Rough figures, taken from calculations and perturbed at random

approximate HSE06 gives one Sc atom in place of a host Hf atom directly beside Sc at a site normally held by Hf in monoclinic HfO2 (remark: the host may rearrange around Sc_Hf–Sc_Hf(+2); the host may rearrange around Sc_Hf(+1)) a binding energy (positive if they attract) (Sc_Hf(+1) + Sc_Hf(+1) → Sc_Hf–Sc_Hf(+2)) of 1.3 eV.
approximate HSE06 gives a complex of Ga on the Zn site and a missing O atom in InGaZnO4 in P2/m (an ordered alloy) a fixed-charge binding energy (q = +1) of -0.27 eV.
approximate HSE06 predicts that an empty Si lattice site and one O atom in an interstitial position on neighbouring sites in β-Si3N4 (remark: v_Si–O_i(+2) can rearrange into a lower defect; v_Si–O_i can rearrange into a lower defect; v_Si can rearrange into a lower defect) has a binding energy of the pair in charge state +2 of 4.03 eV.
approximate HSE06 gives the first-neighbour pair formed by substitutional Ca on the Zr site and the Cl_O substitutional defect in monoclinic ZrO2 in P21/c (remark: the host may rearrange around Ca_Zr–Cl_O(+1); the host may rearrange around Ca_Zr(0)) a pair binding energy (Ca_Zr(0) + Cl_O(+1) → Ca_Zr–Cl_O(+1)) of 0.85 eV.
approximate HSE06 predicts that the F_O-Y_Al pair in α-Al2O3 has a binding energy associated with F_O(+1) + Y_Al(0) → F_O–Y_Al(+1) of 0.08 eV.
approximate HSE06 gives a nearest-neighbor pair of a vacancy on the silicon site and zinc at a silicon site in diamond cubic Si a complex binding energy with E_F at the valence band's top of 1.95 eV.
approximate HSE06 gives In on Ge's site next to Sb on Ge's site in Ge-I an equilibrium binding energy at the valence band's top of 0.57 eV.
approximate HSE06 predicts that the Li_Al substitutional defect adjacent to Be substituting for Al in wurtzite AlN has a binding energy (positive if they attract) (Be_Al(-1) + Li_Al(-2) → Be_Al–Li_Al(-3)) of -1.16 eV.
approximate HSE06 predicts that the nearest-neighbour pair of one Mn atom in place of a host Ga atom and an interstitial N atom in wurtzite GaN has a pair binding energy for a Fermi level at mid-gap of 2.13 eV.
approximate HSE06 gives a missing W atom next to a H atom at an interstitial site in 2H-WS2 in P63/mmc an energy lowering upon pairing, v_W(-1) + H_i(+1) → v_W–H_i(0) of 1.84 eV.
approximate HSE06 gives the nearest-neighbour pair of the W vacancy and Mo occupying one W site in bulk 2H-WSe2 an energy lowering upon pairing, Mo_W(0) + v_W(0) → Mo_W–v_W(0) of -0.16 eV.
approximate HSE06 predicts that the 1NN complex of a single N atom replacing O with the Li interstitial in β-Ga2O3 in C2/m has a reaction energy gain for N_O(0) + Li_i(+1) → N_O–Li_i(+1) of -0.21 eV.
approximate HSE06 gives C on Si's site next to interstitial F in α-quartz SiO2 (remark: C_Si–F_i(0) can rearrange into a lower defect; C_Si–F_i can rearrange into a lower defect; F_i can rearrange into a lower defect) a binding energy for all-neutral constituents of 0.88 eV.
approximate HSE06 gives a nearest-neighbor pair of a H atom at an interstitial site and P in place of one Ge atom in zinc-blende SiGe (an ordered alloy) a binding energy (positive if they attract) (Fermi level at the valence band's top) of -0.19 eV.
approximate HSE06 gives a nearest-neighbor pair of a missing O atom and substitutional Hf on the In sublattice in bixbyite In2O3 an association energy for Hf_In(+1) + v_O(+1) → Hf_In–v_O(+2) of -0.92 eV.
approximate HSE06 predicts that substitutional F on the C site as a nearest neighbour of the Sc-on-Si substitution in 4H-SiC in P63mc has a pair binding energy at total charge -1 of 2.68 eV.